Estimates, from a fitted model

For each compound: ML-estimated volume per atom V₀ [Å³]; ML-estimated fusion temperature [kelvin]; ML-estimated characteristic Debye temperature [K]; ML-estimated modulus of compression [GPa]
CrClF$_8$ | 14.63 256 197 11.5
Cd$_3$TlAs$_2$Cl$_3$ | 26.1 830 168 32.9
NH$_4$FeVO$_4$·H$_2$O | 9.03 701 412 45.1
AgIrSe2O8 | 13.56 831 253 53
HgTe8P4H6Cl2 | 24.0 529 145 16.9
Ba$_4$Nd | 56.2 971 113 11.2
R3m Sn$_4$Sr$_5$Na | 34.6 1321 204 30.7
Tm2PbS4 | 23.6 1696 239 67
AgGe$_2$C$_2$ | 15.77 1041 317 67
Rh$_3$In$_6$Ce$_4$C$_7$ | 17.48 1480 270 105
B2Cs2LiO6Sm | 15.54 1370 292 56
C$_4$I$_2$KO$_{24}$Ru$_2$Zn$_2$ | 16.67 706 259 23.8
Zn$_2$NaHS$_2$O$_7$ | 12.61 862 349 42.4
SnAg$_2$As$_2$ | 21.3 792 185 66
Nb$_{0.93}$Zr$_{0.07}$As | 17.47 2094 444 169
Ni$_{0.7}$Cu$_{0.3}$FeGe$_2$O$_6$ | 11.35 1464 469 132
AuAg$_5$Ce | 19.48 1223 190 90
CdTlNaS$_2$ | 24.5 981 190 31.6
TcSr$_3$O | 27.0 1234 223 47.3
NaZr2In2P3O15 | 13.45 1676 476 96
BaCa2GaF9 | 13.80 1222 356 62
Ru0.96Pt0.04 | 13.68 2449 528 320
Sr$_2$Nb$_{0.78}$Co$_{0.22}$S$_4$ | 23.4 1586 285 56
RuTiCaO$_5$ | 12.02 1699 471 112